Surrogate-model predictions

According to ML-estimated r2SCAN+rVV10, InNbO₄(110) grown on Dy₂O₃(110) has a work of separation of 2.81 J/m².
According to ML-estimated r2SCAN+rVV10, Al(001)/TiO₂(101) (rutile structure) (remark: this method failed a lab check: a work of adhesion's change between two substrates) has a work of separation of 1.36 J/m².
At the ML-estimated r2SCAN+rVV10 level, Pb(100) grown on AcOBr(001) (remark: this method failed a lab check: work of separation) shows a work of separation of 0.19 J/m².
According to ML-estimated r2SCAN+rVV10, MoSi₂(001) grown on cubic GaN(110) (remark: this method failed a lab check: work of separation) has a work of separation of 2.93 J/m².
According to ML-estimated r2SCAN+rVV10, Pa-3 PdSb2(111) on Fddd TiSi2(111) has a work of separation of 2.19 J/m².
According to ML-estimated r2SCAN+rVV10, IrGe(001) grown on LiF(100) (remark: this method failed a lab check: work of separation) has a work of separation of 0.38 J/m².
According to ML-estimated r2SCAN+rVV10, Fm-3m ZrO2(111) on R-3 CrBr3(0001) has a work of separation of 0.33 J/m².
According to ML-estimated r2SCAN+rVV10, Mo₅Si₃(110) grown on Tm(0001) has a work of separation of 3.67 J/m².
According to ML-estimated r2SCAN+rVV10, Rh(111)/ZrO₂(001) (baddeleyite structure) (remark: this method failed a lab check: a work of adhesion's change between two substrates) has a work of separation of 1.63 J/m².
According to ML-estimated r2SCAN+rVV10, HoHg(110) grown on TiB(001) has a work of separation of 2.98 J/m².
At the ML-estimated r2SCAN+rVV10 level, Ag₃PS₄(100) grown on ThSiO₄(100) shows a work of separation of 0.75 J/m².
At the ML-estimated r2SCAN+rVV10 level, P42/mnm Ti2N(111) on P63/mmc Tm(0001) shows a work of separation of 3.24 J/m².
At the ML-estimated r2SCAN+rVV10 level, ZrTe₃(001) grown on Ho(101̄0) shows a work of separation of 2.01 J/m².
According to ML-estimated r2SCAN+rVV10, C2/m Zn2V2O7(110) on Pnma CaH2(001) has a work of separation of 0.95 J/m².
At the ML-estimated r2SCAN+rVV10 level, TbNiSb(100) grown on SiC(100) [F4̄3m] shows a work of separation of 3.56 J/m².
At the ML-estimated r2SCAN+rVV10 level, R-3m RbDyO2(10-14) on C2/c GdNbO4(010) shows a work of separation of 0.99 J/m².
At the ML-estimated r2SCAN+rVV10 level, NbPd₃(001) grown on V₈N(100) shows a work of separation of 5.14 J/m².
At the ML-estimated r2SCAN+rVV10 level, Cmcm YSi(010) on Fm-3m Fe3Al(110) shows a work of separation of 2.55 J/m².
According to ML-estimated r2SCAN+rVV10, SrTe(100) grown on ε-GaSe(0001) has a work of separation of 0.26 J/m².
At the ML-estimated r2SCAN+rVV10 level, NbTe₄(100) grown on ThO₂(111) (remark: this method failed a lab check: work of separation) shows a work of separation of 0.51 J/m².
At the ML-estimated r2SCAN+rVV10 level, CaNb₂O₆(100) grown on hexagonal GaN(112̄0) shows a work of separation of 1 J/m².
At the ML-estimated r2SCAN+rVV10 level, Ta₄AlC₃(0001) grown on V₂O₅(001) (remark: this method failed a lab check: work of separation) shows a work of separation of 3.21 J/m².
At the ML-estimated r2SCAN+rVV10 level, Si(110) grown on RbI(110) shows a work of separation of 0.41 J/m².
According to ML-estimated r2SCAN+rVV10, Immm LiC(011) on C2/m In2Ge2O7(010) has a work of separation of 1.45 J/m².